Machine-learning estimates, not calculations

## cubic LaCd (110) with a cubic TiW (110) [bcc (110)] overlayer
ML-r2SCAN+rVV10 results
W$_{sep}$: 2.64 J/m²

## trigonal Li$_2$ZrF$_6$ (20$\bar{2}$1) with a hexagonal Sr (10$\bar{1}$1) overlayer
ML-r2SCAN+rVV10 results
remark: this method failed a lab check: work of separation
W$_{sep}$: 0.39 J/m²

## cubic TmAu (111) with an orthorhombic SrSn (010) overlayer
ML-r2SCAN+rVV10 results
W$_{sep}$: 1.41 J/m²

## δ-UO$_3$ (100) with a tetragonal ZnGa$_2$Te$_4$ (100) overlayer
ML-r2SCAN+rVV10 results
W$_{sep}$: 0.38 J/m²

## P63/mmc Hf3Al3C5(0001) on Pnma PrScO3(100)
ML-r2SCAN+rVV10 results
remark: this method failed a lab check: work of separation
W$_{sep}$: 2.2 J/m²

## rock-salt LiH (100) with an orthorhombic Y$_3$Ge$_5$ (001) overlayer
ML-r2SCAN+rVV10 results
remark: this method failed a lab check: work of separation
W$_{sep}$: 0.69 J/m²

## P-6m2 MoC(10-10) on R-3m NaRhO2(10-14)
ML-r2SCAN+rVV10 results
remark: this method failed a lab check: work of separation
W$_{sep}$: 2.44 J/m²

## R-3m RbSmSe2(10-14) on P-3m1 Cs2PtC2(10-10)
ML-r2SCAN+rVV10 results
W$_{sep}$: 0.27 J/m²

## monoclinic Gd$_3$BiO$_3$ (100) with a tetragonal AlGaAs$_2$ (100) [zincblende (110)] overlayer
ML-r2SCAN+rVV10 results
W$_{sep}$: 1.44 J/m²

## I4/mmm In(001) on Cmcm CaTi2O4(001)
ML-r2SCAN+rVV10 results
W$_{sep}$: 1.18 J/m²

## tetragonal PtS (101) with a cubic TiIr$_3$ (100) overlayer
ML-r2SCAN+rVV10 results
remark: this method failed a lab check: work of separation
W$_{sep}$: 3.27 J/m²

## Cmcm Y3Ge4(001) on P4/mmm NbIr(100)
ML-r2SCAN+rVV10 results
W$_{sep}$: 3.79 J/m²

## trigonal CaZn$_2$As$_2$ (10$\bar{1}$1) with a cubic ZrRh$_3$ (100) overlayer
ML-r2SCAN+rVV10 results
remark: this method failed a lab check: work of separation
W$_{sep}$: 2.61 J/m²

## cubic SnTe (110) with a Ruddlesden-Popper Ba$_2$ZrS$_4$ (001) overlayer
ML-r2SCAN+rVV10 results
W$_{sep}$: 0.45 J/m²

## hexagonal NbSi$_2$ (10$\bar{1}$1) with a cubic YIr$_2$ (111) overlayer
ML-r2SCAN+rVV10 results
W$_{sep}$: 4.36 J/m²

## orthorhombic SiS$_2$ (010) with an orthorhombic SrBi$_2$Ta$_2$O$_9$ (100) overlayer
ML-r2SCAN+rVV10 results
W$_{sep}$: 0.34 J/m²